Machine-learning estimates, not calculations

surrogate r2SCAN+rVV10 run on Si(100)/AlInP2(001) [zincblende (100)] interface finished: work of separation = 1.54 J m-2